compound; symmetry; theory; remark; ω_max(Γ) [cm-1]
SrNd2Tl2Ni2O11; R3m; ML-r²SCAN+U; without LO-TO splitting; 646
FeGeON; Fd-3m; ML-DFT-r2SCAN; without LO-TO splitting; 666
Ba2ZrO4; Ama2; ML-DFT-r2SCAN; without LO-TO splitting; 629
rhombohedral VSn2La12KO24; R3, rhombohedral; ML-r²SCANh; without LO-TO splitting; 633
trigonal ZrHfNi2S6; P312, trigonal; ML-DFT-r2SCAN; without LO-TO splitting; 352
SrMnSi2O6; I4/m; ML-r²SCAN+U; without LO-TO splitting; 1056
monoclinic GaAgP2S6; P21, monoclinic; ML-r²SCAN+rVV10; without LO-TO splitting; 602
MgTiO3; R-3; ML-r²SCAN+U; without LO-TO splitting; 718
monoclinic Ti3(AsO4)2·8H2O; C2/m, monoclinic; ML-r²SCAN+U+rVV10; without LO-TO splitting; 3694
cubic GaIrMnY; F-43m, cubic; ML-DFT-r2SCAN; without LO-TO splitting; 214
triclinic Nb3TaNi4Sb4O24; P1, triclinic; ML-r²SCAN+U; without LO-TO splitting; 863
La3NbO7; Pnma; ML-DFT-r2SCAN; without LO-TO splitting; 808